Fe–Mo glass (62 at.% Fe and 38 at.% Mo, density 2.359 g/cm³) was studied in ML-r2SCAN+rVV10 (remark: a learned potential made the glass), where its formation energy equals 0.4 eV/atom.